{"compound": "Al28Ca15.1O57 glass", "method": "ML-r2SCAN with HSE06's shift", "remark": "a learned potential made the glass; this method failed a lab check", "predicted Tauc optical gap [eV]": 5.4}
{"compound": "Hf5Tl2Sb6O20", "space_group": "C2/m", "system": "(001)-oriented surface", "method": "ML-r2SCAN+U+rVV10", "ionisation energy [eV]": 5.6}
{"compound": "Al0.8125Ga0.1875Sb/Al0.125Ga0.875As0.3125Sb0.6875 on InAs(001)", "method": "ML-HSE06 + SOC", "remark": "this method failed a lab check", "valence-band offset (Al0.8125Ga0.1875Sb minus Al0.125Ga0.875As0.3125Sb0.6875) [eV]": -0.2}
{"compound": "interface between W (110) and delafossite-structured PtCoO2 (01−12)", "method": "ML-r2SCAN+rVV10", "remark": "this method failed a lab check", "separation work [J/m2]": 3.7}
{"compound": "CaSiSb2", "space_group": "I-42d", "system": "(110)-oriented surface, from the bulk band edges", "method": "ML-DFT (r2SCAN)", "ionisation energy [eV]": 4.1}
{"compound": "GeGa2Br4", "space_group": "C2/m", "method": "ML-r2SCAN+rVV10", "electron effective mass m* [mₑ]": 0.4}
{"compound": "ZrNiPN", "space_group": "P4/nmm", "method": "ML-DFT (r2SCAN)", "ωp [eV]": 3.6}
{"compound": "Cr in Rh at 600 K", "method": "ML-DFT (r2SCAN)", "Gibbs free energy of grain boundary segregation [eV]": -0.1}
{"compound": "germanium-arsenic-tellurium-selenium glass (29 at.% Ge, 42 at.% As, 6 at.% Te and 23 at.% Se)", "method": "ML-r2SCAN+D3", "remark": "a learned potential made the glass", "energy of formation [eV/atom]": 0.0}
{"compound": "3C-SiC (001) with an α-FeSi2 overlayer", "method": "ML-r2SCAN with HSE06 band edges", "remark": "this method failed a lab check", "n-SBH [eV]": 0.4}
{"compound": "La6Au5Sn", "space_group": "Cmmm", "method": "ML-DFT (r2SCAN)", "ωp [eV]": 3.2}
{"compound": "Si26.1Mg7.1La4.6Al4.2O29N29 glass", "method": "ML-r2SCAN+rVV10", "remark": "a learned potential made the glass", "density (d) [g/cm³]": 3.4}
{"compound": "KPtAsS2", "space_group": "I4mm", "system": "temperature: 300", "method": "ML-DFT (r2SCAN)", "direction-averaged phonon thermal conductivity of the isotopically pure crystal at room temperature from the Boltzmann transport equation with r2SCAN [W m⁻¹ K⁻¹]": 1.2}
{"compound": "K2Cd2IrO6", "space_group": "C2/m", "system": "(110)-oriented surface", "method": "ML-DFT (r2SCAN)", "ionisation energy [eV]": 4.0}
{"compound": "Zn3Al6SiP4Se8", "space_group": "P-1", "method": "ML-DFT (r2SCAN)", "predicted E_gap [eV]": 2.2}
{"compound": "tetragonal Mn3Ga (001) on top of cubic InP (110)", "method": "ML-r2SCAN+rVV10 with HSE06 band edges", "remark": "this method failed a lab check", "n-SBH [eV]": 0.3}
{"compound": "1L PtS2 supported on ZrSiS", "method": "ML-r2SCAN+rVV10 with HSE06 band edges", "remark": "this method failed a lab check", "n-SBH [eV]": 0.7}
{"compound": "Sc12AgAl3", "space_group": "P4/mmm", "method": "ML-DFT (r2SCAN)", "shear modulus μ [GPa]": 40}
{"compound": "Ruddlesden–Popper Li2SrTa2O7", "space_group": "I4/mmm", "system": "(100)-oriented surface", "method": "ML-DFT (r2SCAN)", "ionisation energy [eV]": 5.3}
{"compound": "In0.625Al0.0625Ga0.3125P/In0.3125Al0.6875As0.4375P0.5625 on GaAs(001)", "method": "ML-HSE06 + SOC", "remark": "this method failed a lab check", "valence-band offset (In0.625Al0.0625Ga0.3125P minus In0.3125Al0.6875As0.4375P0.5625) [eV]": 0.1}
{"compound": "Lu(OH)Br2", "space_group": "P21/m", "method": "ML-r2SCAN+rVV10", "electron effective mass m* [mₑ]": 1.0}
{"compound": "LaYPd5Ge2", "space_group": "P4/mmm", "method": "ML-DFT (r2SCAN)", "bulk modulus K [GPa]": 120}
{"compound": "SrSi4O9", "space_group": "Ima2", "method": "ML-r2SCAN+U+rVV10", "enthalpy of formation [eV/atom]": -3.1}
{"compound": "Ta0.5Tm0.5O1.71N0.19 deposited on InP", "method": "ML-r2SCAN with hybrid band edges", "remark": "a learned potential made the glass; this method failed a lab check; 4f levels left out", "electron tunneling barrier [eV]": 2.1}